# Surrogate-model predictions for known or invented materials

[ML-r²SCAN] triclinic Nd2Cu(MoO4)2(TeO3)2 in P-1, T = 300 K: κ_L (isotopically pure) = 2.1 W m-1 K-1
[ML-r²SCAN] Ba2CaSn3O6 in Fmmm, Ba and Ca on each other's sites, charge: 0: formation energy of a close antisite pair = 1.2 eV
[ML-r²SCAN+rVV10] phosphorene monolayer supported on Ru(11-20): energy per unit area to separate the interface into unrelaxed slabs = 6.1 J/m2
[ML-r²SCAN+rVV10] cubic Cs2AgLuCl6 in Fm-3m: estimated electronic band gap = 4.4 eV
[ML-r²SCAN+rVV10 with HSE06 band edges] WSi2N4 monolayer supported on Rh(110) (remark: this method failed a lab check): n-type Schottky barrier height = 0.7 eV
[ML-r²SCAN+rVV10] monoclinic K5Pb2Se5 in C2/m: Drude plasma frequency = 1.0 eV
[ML-r²SCAN] tetragonal CrMnPd4Rh2 in P4/mmm: ΔH_f = -0.2 eV atom⁻¹
[ML-DD-RSH-CAM] orthorhombic Ca2GaO2(BO3) in Ima2, Cl_O (remark: further charges may be stable): (0/1-) CTL above the VBM = 6.1 eV
[ML-r²SCAN] (001) tetragonal SnSiO4 surface in I41/a, from the bulk band edges: ionization potential = 8.3 eV
[ML-GGA-PBEsol] (110) tetragonal FeRh3Ga4 surface in P4/mmm: surface energy per unit area = 1.6 J/m2
[ML-r²SCAN+rVV10] tetragonal Mg6Zn9Ag10Sb5 in P4mm: shear elastic modulus = 25 GPa
[ML-r²SCAN] hexagonal YNiGa in P-6m2: Drude plasma frequency = 5.0 eV
[ML-r²SCAN] (0001) rhombohedral La3Pd2 surface in R-3: surface energy per unit area = 0.8 J/m2
[ML-r²SCAN] Ti4SnSiC2 in P-6m2: bulk modulus = 159 GPa
[ML-r²SCAN+rVV10 with HSE06 band edges] P21/c CaTiSiO5(100)/Fddd RuAl2(001) stack: valence-band offset (film minus the substrate) = -4.4 eV
[ML-HSE] amorphous As12Sb2Se63Te23 (remark: a learned potential made the glass): estimated bandgap energy with band tails omitted = 1.7 eV